A fitted model's guesses for materials that may not exist.

triclinic InGaZnS₂Se₂ (No. 1)
functional: ML-r2SCAN+rVV10 and r2SCAN
largest longitudinal d: 3.8 pC/N

KVO(AsO4) (P212121)
functional: ML-r2SCAN+U and HSE06
largest longitudinal d: 1.7 pC/N

orthorhombic SnCaN₂ (No. 33)
functional: ML-r²SCAN
largest longitudinal d: 41.4 pC/N

cubic Ag₃SbS₄ (No. 215)
functional: ML-r2SCAN+rVV10 and r2SCAN
largest longitudinal d: 16.8 pC/N

tetragonal Ca₄MgO₅ (No. 82)
functional: ML-r²SCAN
largest longitudinal d: 10.3 pC/N

Mg5S4Se (P3m1)
functional: ML-r2SCAN+rVV10 and r2SCAN
largest longitudinal d: 12.9 pC/N

orthorhombic ZnMg₂TeS₂ (No. 36)
functional: ML-r²SCAN
largest longitudinal d: 5.3 pC/N

hexagonal RbSb₃H₁₀ (No. 173)
functional: ML-r²SCAN
largest longitudinal d: 13.0 pC/N

orthorhombic ordered Mg₀.₅Zn₀.₅Se (No. 31)
functional: ML-r²SCAN
largest longitudinal d: 3.8 pC/N

tetragonal HgLi₂SiSe₄ (No. 121)
functional: ML-r2SCAN+rVV10 and r2SCAN
largest longitudinal d: 6.4 pC/N

hexagonal GaFeHo₃S₇ (No. 173)
functional: ML-r2SCAN and HSE06
largest longitudinal d: 11.5 pC/N

trigonal MnZnCa₂O₆ (No. 149)
functional: ML-r2SCAN+U and HSE06
largest longitudinal d: 2.4 pC/N

Rb2SrTaO3N (P1)
functional: ML-r²SCAN
largest longitudinal d: 8.5 pC/N

tetragonal Dy₂Sm₄Ge₆O₂₁ (No. 92)
functional: ML-r2SCAN and HSE06
largest longitudinal d: 0.2 pC/N

cubic Tl₃AsTe₃ (No. 198)
functional: ML-r2SCAN+rVV10 and r2SCAN
largest longitudinal d: 14.0 pC/N

hexagonal BiTeCl (bismuth tellurochloride) (No. 186)
functional: ML-r2SCAN+rVV10 and r2SCAN
largest longitudinal d: 12.8 pC/N

SrZnNi2S4 (C2)
functional: ML-r²SCAN
largest longitudinal d: 7.6 pC/N

tetragonal Ag₂Ra₂SeSF₂ (No. 99)
functional: ML-r²SCAN
largest longitudinal d: 1.3 pC/N

tetragonal SnAgTb₃S₇ (No. 115)
functional: ML-r²SCAN
largest longitudinal d: 17.0 pC/N

trigonal Sn₂NbSc₃Ca₃O₁₄ (No. 150)
functional: ML-r2SCAN+U and HSE06
largest longitudinal d: 5.3 pC/N

triclinic AlGaZnTe₂Se₂ (No. 1)
functional: ML-r2SCAN+rVV10 and r2SCAN
largest longitudinal d: 1.7 pC/N

monoclinic Be₃B₆O₁₁F₂ (No. 4)
functional: ML-r²SCAN
largest longitudinal d: 1.4 pC/N

Li24Sb2SeS2N4 (I41md)
functional: ML-r²SCAN
largest longitudinal d: 5.2 pC/N

orthorhombic Sc₂GeSe₅ (No. 44)
functional: ML-r2SCAN+rVV10 and r2SCAN
largest longitudinal d: 5.2 pC/N

tetragonal ordered Cd₀.₅Zn₀.₅GeP₂ (No. 82)
functional: ML-r²SCAN
largest longitudinal d: 0.4 pC/N

rhombohedral CuSiAsS (No. 160)
functional: ML-r²SCAN
largest longitudinal d: 1.5 pC/N

tetragonal Na₂Ba₂SeSF₂ (No. 99)
functional: ML-r²SCAN
largest longitudinal d: 2.1 pC/N

rhombohedral Pd₂MnNiO₆ (No. 146)
functional: ML-r2SCAN+U and HSE06
largest longitudinal d: 2.3 pC/N

monoclinic ordered YAgTe₀.₅S₁.₅ (No. 8)
functional: ML-r²SCAN
largest longitudinal d: 3.4 pC/N

tetragonal MgNaPS₄ (No. 82)
functional: ML-r2SCAN+rVV10 and HSE06
largest longitudinal d: 17.9 pC/N

monoclinic Zn₃Te₂S (No. 9)
functional: ML-r²SCAN
largest longitudinal d: 0.5 pC/N

orthorhombic SrGaO₄B (No. 37)
functional: ML-r²SCAN
largest longitudinal d: 4.1 pC/N